All values below are estimates from a machine-learned model of what the named method would give, not calculations or measurements. Some random noise has been added.

Checked the surrogate r2SCAN+rVV10 work of separation after relaxation for the Sr (111)/Ta₂C (01-11) junction incorporating H at 7.9 atoms per nm² (remark: this method has passed no lab check, and failed one on pairs that react) and got about 1.62 J/m2.
Turning to a Pd_i-Co_i pair in zinc blende Si0.5Ge0.5 (compositionally ordered alloy), the surrogate HSE06 binding energy (positive if they attract) (between neutral defects) amounts to 1.1 eV.
In this work, the complex binding energy (sum of the two neutral formation energies minus that of the neutral pair) for As on the Se sublattice immediately neighbouring an added Ni atom on top of the layer in MoSe₂ monolayer at the surrogate HSE06 level is 1.65 eV.
The surrogate HSE06 functional places the incremental binding energy (separate cluster and interstitial minus the combined complex, all neutral) for an extra S atom between lattice sites added to a cluster of three Te substituted next to a vacancy in diamond cubic Si (Fd-3m) at about 2.3 eV.
